# Predictions of a model fitted to DFT for possibly hypothetical materials (not calculations)

With ML-r2SCAN+rVV10, we obtain for RhAsSe4 (space group P2/m, #10) an estimated E_gap of 0.00 eV.

Calculations on Mg2ZnPt6Ca (space group P6/mmm, #191) with ML-r²SCAN yield an enthalpy of formation of -0.73 eV/atom.

With ML-r²SCAN, we obtain for the (102) surface of MgCaGe2N4 (space group I-42m) an E_surf of 1.55 J m-2.

Calculations on Y2SO2 (space group P1, #1) with ML-r²SCAN yield a modulus of elasticity in shear of 53 GPa.

With ML-r2SCAN+rVV10 on a learned potential's paths, we obtain for migration of the germanium vacancy in SnGe4S6 (space group F-43m, #216) (ion charge: 2, path: the easiest) an E_m of 0.86 eV.

Calculations on interstitial nitrogen in SrSiN2 (space group Cmce, #64) with ML-r2SCAN with HSE06 band edges (remark: further charges may be stable) yield a (-/0) CTL above the VBM of 1.83 eV.

Calculations on V4Ba3O13 (space group C2/c, #15) with ML-r2SCANh yield an optical permittivity ε_opt of 3.15.

With ML-r2SCAN with HSE06's shift, we obtain for amorphous Pb50Al41Zr9 oxynitride with 20% N (remark: a learned potential made the glass; this method failed a lab check) an estimated Tauc band gap of 3.02 eV.

With ML-r2SCAN+rVV10, we obtain for BiGaHgSe (space group P6_3mc, #186) a modulus of elasticity in shear of 16.2 GPa.

Calculations on Hg2Cd3VMn2Br16 (space group P-1, #2) with ML-r2SCAN+U+rVV10 yield an effective hole mass of 7.4 m0.

Calculations on amorphous Te0.56As0.24Ba0.2 with ML-r2SCAN+rVV10 (remark: a learned potential made the glass) yield a ρ of 5.36 g/cc.

With ML-r²SCAN, we obtain for Fe3Cr3TaSc4La3Ge21 (space group P4mm, #99) an enthalpy of formation of -0.37 eV/atom.